Estimated by a model fitted to DFT

ML-HSE06 gives the P_N-N_i pair in wurtzite AlN a complex binding energy for total charge -1 of 0.5 eV.
ML-estimated HSE06 predicts that a nearest-neighbor pair of I replacing an O atom and Al substituting for Hf in monoclinic HfO2 has a binding energy, neutral complex from neutral partners of 6.41 eV.
ML-predicted HSE06 predicts that interstitially diffusing W with charge +2 in ZnS (F-43m) (zinc-blende) has an energy barrier for diffusion (excluding formation) of 1.17 eV.
ML-predicted r2SCAN gives the Sb interstitial with charge +1 in TiO2 (anatase) a long-range migration barrier of 1.06 eV.
ML-HSE06 predicts that the Ta_Ga-Ti_Ga pair in zinc-blende GaAs has a neutral-state association energy of 0.2 eV.
ML-predicted HSE06 gives the Ca_Al-Be_i complex in zinc-blende AlAs (F-43m) a binding energy (positive if they attract) (Fermi level at mid-gap) of 1.33 eV.
surrogate HSE06 gives the Ca_Ga substitutional defect and Nb occupying one Ga site side by side in wurtzite GaN a fixed-charge binding energy (q = +1) of 1.23 eV.
estimated r2SCAN predicts that As_C bound to a nearest-neighbour C vacancy with charge +1 in SiC (3C) has a rate-limiting migration barrier of 4.86 eV.
surrogate HSE06 predicts that the V_C-Na_i pair in diamond (remark: shallow levels aren't counted) has a ε(-1/-2) − E_V of 5.25 eV.
ML-predicted HSE06 predicts that O on the Si sublattice in the first coordination shell of Te substituting for Si in diamond cubic Si (Fd-3m) (remark: shallow levels aren't counted) has a thermodynamic charge transition level (+2/+1) from the valence band of 0.34 eV.
ML-estimated r2SCAN predicts that W migration by the vacancy mechanism in Ge (Fd-3m) (diamond-cubic, on Ge's site, paired with a vacancy of Ge, charge +1) has a rate-limiting migration barrier of 1.59 eV.
estimated r2SCAN gives Te on the Cu site paired with a Cu vacancy in fcc Cu a kinetic barrier to long-range diffusion of 0.83 eV.
ML-HSE06 gives Ti on Ga's site next to interstitial vanadium (V, which isn't a vacancy) in beta-Ga2O3 (C2/m) an E_bind (energy cost of separating the pair) for Ti(Ga)^× + vanadium(i)^• -> (Ti(Ga)-vanadium(i))^• of 0.15 eV.
estimated HSE06 gives scandium substituting for zirconium beside gallium replacing a hafnium atom in HfZrO4 (Pc) (an ordered alloy) a binding energy (positive if they attract) (between neutral defects) of 0.81 eV.
estimated HSE06 predicts that C at a N site paired with Ta substituting for Si in β-Si3N4 has a charge-conserving binding energy for C_N(-1) + Ta_Si(0) → C_N–Ta_Si(-1) of 0.11 eV.
ML-HSE06 predicts that the 1NN complex of one Sc atom in place of a host Ga atom with P on the Zn sublattice in InGaZnO4 (P2/m) (an ordered alloy) (remark: shallow levels aren't counted) has a transition level below conduction band (+3/+1) of 0.7 eV.
surrogate HSE06 predicts that C at a site normally held by O adjacent to the N-on-O substitution in θ-Al2O3 has a binding energy for E_F pinned at the valence band's top of 0.65 eV.
ML-HSE06 gives Ti on the Mg sublattice in the first coordination shell of substitutional Be on the Mg site in rock-salt MgO (remark: shallow levels aren't counted) a transition level above valence band (+1/0) of 4.8 eV.
ML-predicted HSE06 predicts that a complex of a Zn atom occupying a Ga site and a Ni interstitial in zinc-blende GaSb has a pair binding energy at total charge 0 of 0.25 eV.
surrogate HSE06 gives a complex of arsenic on the oxygen site and a C_O substitution in wurtzite BeO a binding energy for all-neutral constituents of 2.77 eV.
ML-estimated HSE06 predicts that the B_Si-Fe_Si complex in alpha-quartz SiO2 (P3221) has a pair binding energy (B_Si(0) + Fe_Si(0) → B_Si–Fe_Si(0)) of 1.06 eV.
surrogate HSE06 gives the 1NN complex of Ge occupying one B site with P on the N sublattice in cubic BN a binding energy evaluated at the conduction band's bottom of 0.89 eV.
ML-estimated r2SCAN predicts that interstitial Pd diffusion in In2O3 (Ia-3) (bixbyite, charge +3) has a migration energy of 1.24 eV.
surrogate HSE06 gives Ga occupying one Hf site and the Si monovacancy side by side in hafnon, HfSiO4 a binding energy (positive if they attract) (between neutral defects) of 1.19 eV.
ML-HSE06 gives the Hf_Ga-Li_i pair in zinc-blende GaP (remark: shallow levels aren't counted) a transition level above valence band (+2/0) of 2.11 eV.
ML-HSE06 gives a complex of N replacing an O atom and Zn in place of one Sc atom in cubic Sc2O3 (Ia-3) an association energy for N_O(+4) + Zn_Sc(0) → N_O–Zn_Sc(+4) of 1.72 eV.
surrogate HSE06 predicts that F occupying one O site paired with the O vacancy at nearest-neighbour distance in ceria (CeO2) has a binding energy of the +3 complex of -0.22 eV.
surrogate HSE06 gives a Te atom occupying an O site beside Be at a Zr site in monoclinic ZrO2 (P21/c) a Fermi-level-dependent binding energy at the host's own trapped hole's level of 3.91 eV.
surrogate HSE06 gives a complex of chlorine replacing an oxygen atom and a V_O vacancy in rutile SnO2 a binding energy for all-neutral constituents of 0.42 eV.
ML-HSE06 gives a nearest-neighbor pair of a N atom occupying an As site and substitutional Hf on the Ga sublattice in In0.5Ga0.5As, with In and Ga in alternate (001) planes (the real alloy is mostly random) a binding energy when E_F lies at mid-gap of 0.29 eV.
ML-predicted HSE06 predicts that Hf on the Zn site paired with interstitial Li in B4 ZnO has an energy lowering upon pairing, Hf_Zn(+2) + Li_i(+1) → Hf_Zn–Li_i(+3) of -0.93 eV.
ML-HSE06 gives a single Cl atom replacing O in the first coordination shell of one B atom in place of a host Y atom in bixbyite Y2O3 a binding energy of the complex formed via B_Y(+2) + Cl_O(+2) → B_Y–Cl_O(+4) of 1.33 eV.